Ti dissolved in Ni at 600 K by ML-r2SCAN => ΔG_seg at grain boundaries -0.4 eV
W dissolved in Ta at 550 K by ML-r2SCAN => ΔG_seg at grain boundaries -0.1 eV
Rh dissolved in Cu at 650 K by ML-r2SCAN => ΔG_seg at grain boundaries -0.1 eV
Mo dissolved in Ni at 900 K by ML-r2SCAN => ΔG_seg at grain boundaries -0.3 eV
H dissolved in Al at 650 K by ML-r2SCAN => ΔG_seg at grain boundaries -0.2 eV
Mg dissolved in Ag at 650 K by ML-r2SCAN => ΔG_seg at grain boundaries -0.1 eV
Na dissolved in Ag at 400 K by ML-r2SCAN => ΔG_seg at grain boundaries -0.3 eV
Sb dissolved in Co at 400 K by ML-r2SCAN => ΔG_seg at grain boundaries -0.7 eV
Zr dissolved in Ir at 900 K by ML-r2SCAN => ΔG_seg at grain boundaries -0.7 eV
Sn dissolved in Ti at 900 K by ML-r2SCAN => ΔG_seg at grain boundaries -0.2 eV
C dissolved in Al at 650 K by ML-r2SCAN => ΔG_seg at grain boundaries -0.5 eV
Tc dissolved in Cu at 550 K by ML-r2SCAN => ΔG_seg at grain boundaries -0.3 eV